Surrogate-model predictions

Formula, Functional, Remark, Work of separation [J/m2]
Pnma PtSi(101) on P-6m2 MoC(10-11), ML-r2SCAN+rVV10, -, 3.16
tetragonal KrF2(101) with an orthorhombic RuGa2(010) overlayer, ML-r2SCAN+rVV10, -, 4.31
W(110) on K-ended KMgF3(001) (cubic perovskite structure), ML-r2SCAN+rVV10, this method failed a lab check: a work of adhesion's change between two substrates, 0.31
Hf(0001)/Na2O(110) (antifluorite structure) stack, ML-r2SCAN+rVV10, this method failed a lab check: a work of adhesion's change between two substrates, 1.98
Pm-3m SrTl(110) on P4/mmm CuAu(110), ML-r2SCAN+rVV10, -, 2.11
TiO2(100) (P4_2/mnm) with an AuCu3-type TmIn3(100) overlayer, ML-r2SCAN+rVV10, this method failed a lab check: work of separation, 1.54
Fm-3m Pd(111) on Cmc21 Si2N2O(110), ML-r2SCAN+rVV10, this method failed a lab check: work of separation, 2.01
RuAl(110) on N-ended MoN(11−20) (δ-MoN structure), ML-r2SCAN+rVV10, "this method has passed no lab check, and failed one on pairs that react", 2.65
monoclinic MoO2(010) with an orthorhombic Zr3AlN(001) overlayer, ML-r2SCAN+rVV10, -, 2.89
Cmc21 K2S3(100) on Pm-3m CsCl(110), ML-r2SCAN+rVV10, -, 0.31
Sr(111)/MoB2(10−14) (rhombohedral MoB2 structure) stack, ML-r2SCAN+rVV10, "this method has passed no lab check, and failed one on pairs that react", 2.22
Bi(0001)/Nb2C(0001) (anti-CdI2 structure) stack, ML-r2SCAN+rVV10, "this method has passed no lab check, and failed one on pairs that react", 2.14
Ti(0001) on GaN(11−20) (wurtzite structure), ML-r2SCAN+rVV10, this method failed its lab check, 3.58
orthorhombic Rh2O3(001) with an antifluorite K2S(110) overlayer, ML-r2SCAN+rVV10, -, 1.6
hexagonal MoTe2(0001) with a trigonal GaPO4(0001) overlayer, ML-r2SCAN+rVV10, -, 0.34
perovskite Ti3AlC(100) with a bcc Na(111) overlayer, ML-r2SCAN+rVV10, -, 0.95
tetragonal TeO2(110) with a bcc W(111) overlayer, ML-r2SCAN+rVV10, this method failed a lab check: work of separation, 3.02
Fm-3m InTe(111) on Cmcm BaPd(111), ML-r2SCAN+rVV10, -, 1.29
orthorhombic Ti6Ge5(010) with a tetragonal Hf3Te2(001) overlayer, ML-r2SCAN+rVV10, -, 0.81
hexagonal Ti(0001) with a rhombohedral Ti2O3(11-20) overlayer, ML-r2SCAN+rVV10, -, 3.5
zinc-blende ZnTe(110) with a tetragonal SrNb4O6(001) overlayer, ML-r2SCAN+rVV10, this method failed a lab check: work of separation, 0.7
Fm-3m Co2FeGa(100) on Pm-3m FeNi3(110), ML-r2SCAN+rVV10, -, 4.7
CsCl-type SmRh(111) with an orthorhombic FeAl3Si2(001) overlayer, ML-r2SCAN+rVV10, -, 3.8
P6/mmm MgB2(10-11) on Fm-3m LiF(100), ML-r2SCAN+rVV10, this method failed a lab check: work of separation, 0.57